Surrogate-model predictions

CoPt (001) (P4/mmm)/Co<sub>2</sub>B (110) (I4/mcm) interface; ML-estimated r2SCAN+rVV10; work of separation: 4.1 J/m²
Hf (10-11) (P6<sub>3</sub>/mmc)/LaOS (110) (Cmce) interface; ML-estimated r2SCAN+rVV10 (remark: this method failed a lab check: work of separation); work of separation: 2.6 J/m²
Pm-3m LaMg(110) on Fd-3m LaRu2(110); ML-estimated r2SCAN+rVV10; work of separation: 3.1 J/m²
Nb<sub>2</sub>AlC (0001) (P6<sub>3</sub>/mmc)/Mo<sub>2</sub>C (010) (Pbcn) interface; ML-estimated r2SCAN+rVV10; work of separation: 5.2 J/m²
W<sub>2</sub>B (001) (I4/mcm)/YMg (110) (Pm-3m) interface; ML-estimated r2SCAN+rVV10; work of separation: 3.4 J/m²
SiTe<sub>2</sub> (10-10) (P-3m1)/Mo<sub>2</sub>N (101) (I4<sub>1</sub>/amd) interface; ML-estimated r2SCAN+rVV10; work of separation: 3.3 J/m²
TiB<sub>2</sub> (10-12) (P6/mmm)/InP (110) (F-43m) interface; ML-estimated r2SCAN+rVV10 (remark: this method failed a lab check: work of separation); work of separation: 2.2 J/m²
GeSb<sub>2</sub>Te<sub>4</sub> (0001) (R-3m)/BP (111)B (F-43m) interface; ML-estimated r2SCAN+rVV10; work of separation: 0.4 J/m²
AlAs (110) (F-43m)/Ca<sub>3</sub>Ti<sub>2</sub>O<sub>7</sub> (100) (Cmc2<sub>1</sub>) interface; ML-estimated r2SCAN+rVV10; work of separation: 0.9 J/m²
Cu (111)/Al-ended V<sub>2</sub>AlC (0001) (211 MAX type) stack; ML-estimated r2SCAN+rVV10 (remark: this method has passed no lab check, and failed one on pairs that react); work of separation: 3.5 J/m²
Ta<sub>2</sub>B (101) (I4/mcm)/Au (111) (Fm-3m) interface; ML-estimated r2SCAN+rVV10; work of separation: 3.6 J/m²
C2/m NbTe2(20-1) on C2/c Nb2O5(100); ML-estimated r2SCAN+rVV10 (remark: this method failed a lab check: work of separation); work of separation: 0.3 J/m²
Pm-3m NdHg(111) on Immm Na2PtO2(001); ML-estimated r2SCAN+rVV10 (remark: this method failed a lab check: work of separation); work of separation: 1.1 J/m²
Pb (001)/Sr<sub>2</sub>TiO<sub>4</sub> (001) (K2NiF4 type) stack; ML-estimated r2SCAN+rVV10 (remark: this method failed a lab check: a work of adhesion's change between two substrates); work of separation: 0.5 J/m²
BaH<sub>2</sub> (100) (Pnma)/Cu<sub>3</sub>NbS<sub>4</sub> (110) (P-43m) interface; ML-estimated r2SCAN+rVV10; work of separation: 1.1 J/m²
P63/mmc Ru(0001) on Pnma CoB(110); ML-estimated r2SCAN+rVV10; work of separation: 4.7 J/m²
Pd<sub>3</sub>S (111) (Cmcm)/RbTmS<sub>2</sub> (10-14) (R-3m) interface; ML-estimated r2SCAN+rVV10 (remark: this method failed a lab check: work of separation); work of separation: 1.2 J/m²
Pm-3m MgPd(100) on P42/n Zr3Ge(100); ML-estimated r2SCAN+rVV10; work of separation: 3.7 J/m²
Cu<sub>3</sub>NbS<sub>4</sub> (110) (P-43m)/CsPbCl<sub>3</sub> (110) (Pm-3m) interface; ML-estimated r2SCAN+rVV10; work of separation: 0.7 J/m²
NbSi<sub>2</sub> (0001) (P6<sub>2</sub>22)/YH<sub>2</sub> (111) (Fm-3m) interface; ML-estimated r2SCAN+rVV10; work of separation: 2.3 J/m²
Pm-3m LuPd(100) on P21/c HfO2(11-1); ML-estimated r2SCAN+rVV10 (remark: this method failed a lab check: work of separation); work of separation: 2.3 J/m²
Zr (10-11) (P6<sub>3</sub>/mmc)/Sr<sub>3</sub>V<sub>2</sub>O<sub>8</sub> (0001) (R-3m) interface; ML-estimated r2SCAN+rVV10 (remark: this method failed a lab check: work of separation); work of separation: 1.4 J/m²
AuSn (0001) (P6<sub>3</sub>/mmc)/Ta<sub>2</sub>Ni (211) (I4/mcm) interface; ML-estimated r2SCAN+rVV10; work of separation: 3.5 J/m²
Cmcm NiB(010) on Pnma TiB(001); ML-estimated r2SCAN+rVV10; work of separation: 4.5 J/m²
V<sub>3</sub>B<sub>2</sub> (100) (P4/mbm)/CdSe (10-10) (P6<sub>3</sub>mc) interface; ML-estimated r2SCAN+rVV10 (remark: this method failed a lab check: work of separation); work of separation: 2 J/m²
Pbcn V2C(110) on I4/mcm Nb5Si3(110); ML-estimated r2SCAN+rVV10; work of separation: 4.8 J/m²
V<sub>3</sub>B<sub>2</sub> (100) (P4/mbm)/LaFeO<sub>3</sub> (100) (Pnma) interface; ML-estimated r2SCAN+rVV10 (remark: this method failed a lab check: work of separation); work of separation: 3.1 J/m²
Pd (111)/ReB<sub>2</sub> (11−20) (rhenium diboride type) stack; ML-estimated r2SCAN+rVV10 (remark: this method has passed no lab check, and failed one on pairs that react); work of separation: 4.6 J/m²
TaSe<sub>3</sub> (001) (P2<sub>1</sub>/m)/KI (110) (Fm-3m) interface; ML-estimated r2SCAN+rVV10 (remark: this method failed a lab check: work of separation); work of separation: 0.3 J/m²
B<sub>13</sub>C<sub>2</sub> (0001) (R-3m)/Ba<sub>3</sub>V<sub>2</sub>O<sub>8</sub> (0001) (R-3m) interface; ML-estimated r2SCAN+rVV10 (remark: this method failed a lab check: work of separation); work of separation: 1.7 J/m²
P (010) (Cmce)/LaTaO<sub>4</sub> (001) (P2<sub>1</sub>/c) interface; ML-estimated r2SCAN+rVV10; work of separation: 0.5 J/m²
Al(111) on LaScO3(100) (orthorhombic perovskite structure); ML-estimated r2SCAN+rVV10 (remark: this method failed a lab check: a work of adhesion's change between two substrates); work of separation: 1.3 J/m²